Machine-learned estimates follow: all values approximate what the named method would give, and none is a calculation or measurement. Some random noise has been added.

The ML-estimated HSE06 functional places the pair binding strength (energy by which the neutral pair lies below its separate neutral constituents) for one Li atom in an interstitial position and a single Zn interstitial side by side in SiGe at 1.0 eV.
In this work, the binding energy (drop in energy from two distant neutral defects to one neutral pair) for AlAs (F-43m) containing the As vacancy and the Al_i defect as nearest neighbours at the ML-estimated HSE06 level is about 2.9 eV.
The ML-estimated HSE06 result for the total neutral-cluster binding energy of a vacancy whose nearest neighbours include one In and one Ga in Ge is 2.07 eV.
Using ML-estimated HSE06, we find that the binding energy (separated minus paired, all defects neutral) for the first-neighbour pair formed by the Nb interstitial and interstitial B in silicon is 2.2 eV.
The ML-estimated HSE06 number for the association energy (energy released on pairing, with all species neutral) of the nearest-neighbour pair of Na at a site normally held by Al and the O monovacancy in θ-Al2O3 is 6.7 eV.
In the ML-estimated r2SCAN+rVV10 description of the Nb(110)/MgTiO3(10-14) (ilmenite structure) interface with 8.0 atoms/nm² of B (remark: this method failed a lab check: a work of adhesion's change between two substrates), the work of separation (relaxed separated slabs minus the joined interface, per unit area, with the impurity on its preferred side) is 1.4 J/m2.
In the case of Pd(111) on PtCoO2(11-20) (delafossite structure) with 13.0 Zr atoms per square nanometre between them (remark: this method has passed no lab check, and failed one on pairs that react), the work of separation (relaxed, with the impurity staying on whichever surface gives the lower energy) from ML-estimated r2SCAN+rVV10 is 4.92 J/m2.
For the Y_Ti substitutional defect immediately neighbouring S occupying one O site in SrTiO3 (remark: all defects neutral), the binding energy at the ML-estimated HSE06 level of theory is -0.2 eV.
In the ML-estimated HSE06 description of a monovacancy with one Sb and three S substituted in its first shell in Ge, the total neutral-cluster binding energy is 8.33 eV.
Q: What is the ML-estimated r2SCAN+rVV10 relaxed work of adhesion for Sn(100) bonded to Hf-ended HfB2(0001) (aluminium diboride structure) with N impurities at 7.8e14 cm⁻² in between (remark: this method has passed no lab check, and failed one on pairs that react)? A: 1.1 J/m².
The pairing energy (isolated neutral defects minus neutral pair, positive if bound) that ML-estimated HSE06 assigns to the first-neighbour pair formed by Si occupying one O site and an interstitial Ti atom in ZrO2 is 2.1 eV.
In the ML-estimated r2SCAN description of the Au_i defect at the boundary between Si(110) and a film of Cu (remark: an idealized interface), the interfacial segregation energy (energy at the preferred interface site, taking the semiconductor interior as zero) is about -2.21 eV.
Property: binding energy (drop in energy from two distant neutral defects to one neutral pair); system: a single C atom replacing Si directly beside an extra N atom between lattice sites in Si; ML-estimated HSE06 value: 0.7 eV.
Entry for the Sn(100)/fluorite-type CeO2(111) interface after the addition of a sheet density of 5.2e14 C atoms per cm² (remark: not checked against measurements): ML-estimated r2SCAN relaxed work of separation (impurity left on the energetically preferred surface) = 0.4 J/m2.
ML-estimated r2SCAN predicts the segregation energy (final minus initial energy as the dopant leaves the semiconductor interior for the best interface site) for interstitial B in the interfacial region of YGa/Si(111) (remark: an idealized interface) to be -4.84 eV.
